Estimated by a model fitted to DFT

We ran ML-estimated r²SCAN+rVV10 on orthorhombic BaCu2Se2(101) grown on cubic LiI(111) and found that its interface separation energy is 0.84 J/m2.

When cubic Co2MnSi(111) grown on cubic C(111) is calculated with ML-estimated r²SCAN+rVV10 (remark: this method failed a lab check: work of separation), the interface separation energy is 4.86 J/m2.

We ran ML-estimated r²SCAN+rVV10 on Im-3m Ta(110) on I4/mcm Mo2B(001) and found that its interface separation energy is 5.64 J/m2.

When Fm-3m YB12(110) on P63mc CdS(11-20) is calculated with ML-estimated r²SCAN+rVV10 (remark: this method failed a lab check: work of separation), the interface separation energy is 1.33 J/m2.

We ran ML-estimated r²SCAN+rVV10 on Ce(111) on W2C(101) (ζ-Fe2N structure) (remark: this method has passed no lab check, and failed one on pairs that react) and found that its work of interfacial separation per unit area is 3.98 J/m2.

When cubic CoSi(110) grown on cubic TmIn3(110) is calculated with ML-estimated r²SCAN+rVV10, the interface separation energy is 2.69 J/m2.

We ran ML-estimated r²SCAN+rVV10 on hexagonal NbB2(11-20) grown on triclinic HfZrO4(101) [baddeleyite (-101)] (remark: this method failed a lab check: work of separation) and found that its interface separation energy is 2.3 J/m2.

When I-4 Cu2ZnSnS4(100) on Cmc21 Ca3Ti2O7(100) is calculated with ML-estimated r²SCAN+rVV10, the interface separation energy is 0.32 J/m2.

We ran ML-estimated r²SCAN+rVV10 on cubic FeCo(110) grown on hexagonal Y5Si3(0001) and found that its interface separation energy is 3.16 J/m2.

When orthorhombic CaBr2(110) grown on cubic GaN(110) is calculated with ML-estimated r²SCAN+rVV10, the interface separation energy is 0.46 J/m2.

We ran ML-estimated r²SCAN+rVV10 on Pnma TiSi(001) on Pm-3m TbHg(110) and found that its interface separation energy is 2.31 J/m2.

We ran ML-estimated r²SCAN+rVV10 on cubic ZnSe(110) grown on tetragonal CuAlSe2(101) and found that its interface separation energy is 0.36 J/m2.